{"compound": "amorphous tantalum bismuth oxide (Ta₀.₆₈Bi₀.₃₂O₂.₁₈)", "method": "ML-r²SCAN+rVV10", "remark": "a learned potential made the glass", "energy of formation from the elements [eV/atom]": -2.62}
{"compound": "amorphous Ni-P-Ti alloy (9 at.% P and 7 at.% Ti, balance Ni)", "method": "ML-DFT-r2SCAN", "remark": "a learned potential made the glass", "energy of formation from the elements [eV/atom]": -0.15}
{"compound": "amorphous indium zinc phosphorus oxide (In₀.₅₁Zn₀.₃₉P₀.₁O₁.₄₀₅)", "method": "ML-r²SCAN+rVV10", "remark": "a learned potential made the glass", "energy of formation from the elements [eV/atom]": -1.83}
{"compound": "amorphous aluminum titanium hafnium oxide (Al₀.₄₅Ti₀.₄₂Hf₀.₁₃O₁.₇₇₅)", "method": "ML-r²SCAN+rVV10", "remark": "a learned potential made the glass", "energy of formation from the elements [eV/atom]": -3.33}
{"compound": "a-Ge-S-In (27 at.% S and 11 at.% In, balance Ge)", "method": "ML-r²SCAN+rVV10", "remark": "a learned potential made the glass", "energy of formation from the elements [eV/atom]": -0.07}
{"compound": "a-Si-Pd-P-Zr (15 at.% Pd, 8 at.% P and 5 at.% Zr, balance Si)", "method": "ML-DFT-r2SCAN", "remark": "a learned potential made the glass", "energy of formation from the elements [eV/atom]": 0.07}
{"compound": "a-Si-B-P (8 at.% B and 5 at.% P, balance Si)", "method": "ML-DFT-r2SCAN", "remark": "a learned potential made the glass", "energy of formation from the elements [eV/atom]": 0.22}
{"compound": "amorphous Ni44Ga20In36", "method": "ML-r²SCAN+rVV10", "remark": "a learned potential made the glass", "energy of formation from the elements [eV/atom]": -0.10}